| crystal | symmetry | system | functional | remark | result |
|---|---|---|---|---|---|
| Mn2Nb6Sn6Po2Ru9 | P63/mmc | - | ML-DFT-r2SCAN | - | enthalpy of formation -0.23 eV per atom |
| amorphous 51.6HfO2·38.5SiO2·9.9Al2O3 | - | - | ML-DFT-r2SCAN | a learned potential made the glass | εs 10.4 |
| Na3SnF6 | C2/m | - | ML-r2SCAN+U | - | B0 40.5 GPa |
| Ba2Ta2O7 | C2/m | O vacancy | ML-r2SCAN with HSE06 band edges | further charges may be stable | (0/+) thermodynamic transition level above the valence band edge 3.60 eV |
| Ge0.75Si0.25/Ge0.53125Si0.46875 grown on Si0.5Ge0.5(001) | - | - | ML-HSE06+SOC | this method failed a lab check | valence band offset ΔEv (positive if lower in Si0.46875Ge0.53125) 0.23 eV |
| Pr3W4Si4(011) surface | Immm, No. 71 | - | ML-DFT-r2SCAN | - | surface formation energy 1.67 J/m² |
| Sr3CaPtO6 | R-3c, No. 167 | - | ML-DFT-r2SCAN | - | ε_inf 4.20 |
| Ba2InSbTe5(110) surface | Pnma, No. 62 | from the bulk band edges | ML-DFT-r2SCAN | - | valence band maximum below the vacuum level 4.60 eV |